Estimated by a model fitted to DFT

compound & theory & remark & work of separation [J/m²] \\
\hline
Ba$_2$PbO$_4$ (110) [I4/mmm]/GeTe (11$\bar{2}$0) [R3m] & ML-r2SCAN+rVV10 & - & 0.8 \\
I-43d Y2C3(110) on Pm-3n Mo3Si(110) & ML-r2SCAN+rVV10 & - & 3.9 \\
LaPb$_3$ (110) [Pm$\bar{3}$m]/La$_2$O$_3$ (0001) [P$\bar{3}$m1] & ML-r2SCAN+rVV10 & this method failed a lab check: work of separation & 1 \\
TiB (001) [Pnma]/Te (10$\bar{1}$0) [P3$_1$21] & ML-r2SCAN+rVV10 & this method failed a lab check: work of separation & 2.4 \\